Estimates from a network trained on simulations for known or invented materials (not simulated directly).

Ag3Sn2PtF18 [P21]; ML-DFT-r2SCAN; hole eff. mass 11.3 m₀
monoclinic C17H16ClSbN3S2 [P2_1, monoclinic]; ML-r2SCAN+rVV10; hole eff. mass 8.5 m₀
C13H19Cl2NO [P-1]; ML-r2SCAN+rVV10; hole eff. mass 11.3 m₀
trigonal AsCuGa6S5 [P31m, trigonal]; ML-DFT-r2SCAN; hole eff. mass 0.78 m₀
orthorhombic BrGe10I13O3Sr10 [Ibam, orthorhombic]; ML-r2SCAN+rVV10; hole eff. mass 0.98 m₀
tetragonal Bi2CuLiO2Se2 [P-4m2, tetragonal]; ML-DFT-r2SCAN; hole eff. mass 0.97 m₀
monoclinic B2NaO7Sc2 [C2, monoclinic]; ML-DFT-r2SCAN; hole eff. mass 6.0 m₀
orthorhombic F5InRa [P2_12_12_1, orthorhombic]; ML-DFT-r2SCAN; hole eff. mass 15.0 m₀
tetragonal Br2OU [P4/mbm, tetragonal]; ML-DFT-r2SCAN; hole eff. mass 9.9 m₀
orthorhombic CrInMgO4 [Imma, orthorhombic]; ML-DFT-r2SCAN; hole eff. mass 4.2 m₀
orthorhombic AlI5Si [Immm, orthorhombic]; ML-DFT-r2SCAN; hole eff. mass 0.89 m₀
tetragonal Pd2S2Se2Zr [P4/mbm, tetragonal]; ML-HSE06 with spin-orbit coupling where it matters, averaged at 300 K, over all directions; avg. mh* at the HSE06 level 0.82 m₀